# Approximate values from a learned model for materials that may not exist

compound & method & remark & result \\
\hline
a-Zn$_{0.9}$Sm$_{0.1}$O$_{1.05}$–InGaSb$_{2}$ interface & ML-r2SCAN with hybrid band edges & a learned potential made the glass; this method failed a lab check; 4f levels left out & conduction band offset (CBO, Zn$_{0.9}$Sm$_{0.1}$O$_{1.05}$ relative to InGaSb$_{2}$) 0.64 eV \\
a-Be$_{0.6}$Hf$_{0.4}$O$_{1.4}$–Ge interface & ML-r2SCAN with hybrid band edges & a learned potential made the glass; this method failed a lab check & conduction band offset (CBO, Be$_{0.6}$Hf$_{0.4}$O$_{1.4}$ relative to Ge) 3.24 eV \\
amorphous Be0.8Hf0.2O1.2 on InGaAs2 & ML-r2SCAN with hybrid band edges & a learned potential made the glass; this method failed a lab check & conduction band offset (CBO, Be$_{0.8}$Hf$_{0.2}$O$_{1.2}$ relative to InGaAs$_{2}$) 3.64 eV \\
a-Ba$_{0.8}$Ga$_{0.2}$O$_{1.1}$–4H-SiC interface & ML-r2SCAN with hybrid band edges & a learned potential made the glass; this method failed a lab check & conduction band offset (CBO, Ba$_{0.8}$Ga$_{0.2}$O$_{1.1}$ relative to 4H-SiC) -0.16 eV \\
a-TbScO$_{3}$–single-layer WSe$_{2}$ interface & ML-r2SCAN with hybrid band edges & a learned potential made the glass; this method failed a lab check; 4f levels left out & conduction band offset (CBO, TbScO$_{3}$ relative to WSe$_{2}$) 2.55 eV \\
amorphous Hf0.8Ho0.2N1.9 on GaN & ML-r2SCAN with hybrid band edges & a learned potential made the glass; this method failed a lab check; 4f levels left out & conduction band offset (CBO, Hf$_{0.8}$Ho$_{0.2}$N$_{1.9}$ relative to GaN) 0.16 eV \\
a-La$_{0.9}$Mg$_{0.1}$O$_{1.45}$–single-layer WSe$_{2}$ interface & ML-r2SCAN with hybrid band edges & a learned potential made the glass; this method failed a lab check & conduction band offset (CBO, La$_{0.9}$Mg$_{0.1}$O$_{1.45}$ relative to WSe$_{2}$) 3.11 eV \\
a-Si$_{0.7}$Ge$_{0.3}$O$_{2}$–Ga$_{2}$AsSb interface & ML-r2SCAN with hybrid band edges & a learned potential made the glass; this method failed a lab check & conduction band offset (CBO, Si$_{0.7}$Ge$_{0.3}$O$_{2}$ relative to Ga$_{2}$AsSb) 3.08 eV \\
a-ScYO$_{3}$–Ge$_{7}$Sn interface & ML-r2SCAN with hybrid band edges & a learned potential made the glass; this method failed a lab check & conduction band offset (CBO, ScYO$_{3}$ relative to Ge$_{7}$Sn) 3.10 eV \\
a-Ta$_{0.6}$Ba$_{0.4}$O$_{1.9}$–InGaAs$_{2}$ interface & ML-r2SCAN with hybrid band edges & a learned potential made the glass; this method failed a lab check & conduction band offset (CBO, Ta$_{0.6}$Ba$_{0.4}$O$_{1.9}$ relative to InGaAs$_{2}$) 2.71 eV \\
amorphous LaPO4 on monolayer WS2 & ML-r2SCAN with hybrid band edges & a learned potential made the glass; this method failed a lab check & conduction band offset (CBO, LaPO$_{4}$ relative to WS$_{2}$) 3.24 eV \\
amorphous Zn0.5Y0.5O1.07N0.12 on 4H-SiC & ML-r2SCAN with hybrid band edges & a learned potential made the glass; this method failed a lab check & conduction band offset (CBO, Zn$_{0.5}$Y$_{0.5}$O$_{1.07}$N$_{0.12}$ relative to 4H-SiC) -0.91 eV \\
amorphous Zr0.5Si0.5O1.22N0.52 on GaN & ML-r2SCAN with hybrid band edges & a learned potential made the glass; this method failed a lab check & conduction band offset (CBO, Zr$_{0.5}$Si$_{0.5}$O$_{1.22}$N$_{0.52}$ relative to GaN) 1.67 eV \\
amorphous Al0.9P0.1O1.6 on monolayer MoS2 & ML-r2SCAN with hybrid band edges & a learned potential made the glass; this method failed a lab check & conduction band offset (CBO, Al$_{0.9}$P$_{0.1}$O$_{1.6}$ relative to MoS$_{2}$) 2.33 eV \\
a-Ti$_{0.7}$Si$_{0.3}$O$_{1.22}$N$_{0.52}$–InGaSb$_{2}$ interface & ML-r2SCAN with hybrid band edges & a learned potential made the glass; this method failed a lab check & conduction band offset (CBO, Ti$_{0.7}$Si$_{0.3}$O$_{1.22}$N$_{0.52}$ relative to InGaSb$_{2}$) 1.57 eV \\
a-Nb$_{0.8}$Hf$_{0.2}$O$_{1.46}$N$_{0.63}$–4H-SiC interface & ML-r2SCAN with hybrid band edges & a learned potential made the glass; this method failed a lab check & conduction band offset (CBO, Nb$_{0.8}$Hf$_{0.2}$O$_{1.46}$N$_{0.63}$ relative to 4H-SiC) -0.76 eV \\
a-Nd$_{0.6}$Hf$_{0.4}$O$_{1.7}$–single-layer MoS$_{2}$ interface & ML-r2SCAN with hybrid band edges & a learned potential made the glass; this method failed a lab check; 4f levels left out & conduction band offset (CBO, Nd$_{0.6}$Hf$_{0.4}$O$_{1.7}$ relative to MoS$_{2}$) 3.42 eV \\
a-Ba$_{0.6}$Sc$_{0.4}$O$_{1.2}$–single-layer MoTe$_{2}$ interface & ML-r2SCAN with hybrid band edges & a learned potential made the glass; this method failed a lab check & conduction band offset (CBO, Ba$_{0.6}$Sc$_{0.4}$O$_{1.2}$ relative to MoTe$_{2}$) 2.91 eV \\
a-Ca$_{0.9}$Ti$_{0.1}$O$_{1.1}$–GaN interface & ML-r2SCAN with hybrid band edges & a learned potential made the glass; this method failed a lab check & conduction band offset (CBO, Ca$_{0.9}$Ti$_{0.1}$O$_{1.1}$ relative to GaN) 1.29 eV \\
amorphous Hf0.6Ge0.4O2 on Si & ML-r2SCAN with hybrid band edges & a learned potential made the glass; this method failed a lab check & conduction band offset (CBO, Hf$_{0.6}$Ge$_{0.4}$O$_{2}$ relative to Si) 1.22 eV \\
a-TbO$_{1.29}$N$_{0.14}$–Ge interface & ML-r2SCAN with hybrid band edges & a learned potential made the glass; this method failed a lab check; 4f levels left out & conduction band offset (CBO, Tb$_{1}$O$_{1.29}$N$_{0.14}$ relative to Ge) 2.13 eV \\
a-P$_{0.7}$Ga$_{0.3}$O$_{2.2}$–GaN interface & ML-r2SCAN with hybrid band edges & a learned potential made the glass; this method failed a lab check & conduction band offset (CBO, P$_{0.7}$Ga$_{0.3}$O$_{2.2}$ relative to GaN) 3.77 eV \\
amorphous Lu2Si2O7 on monolayer WSe2 & ML-r2SCAN with hybrid band edges & a learned potential made the glass; this method failed a lab check & conduction band offset (CBO, Lu$_{2}$Si$_{2}$O$_{7}$ relative to WSe$_{2}$) 1.98 eV \\
a-B$_{0.7}$Si$_{0.3}$ON$_{0.43}$–4H-SiC interface & ML-r2SCAN with hybrid band edges & a learned potential made the glass; this method failed a lab check & conduction band offset (CBO, B$_{0.7}$Si$_{0.3}$O$_{1}$N$_{0.43}$ relative to 4H-SiC) 3.38 eV \\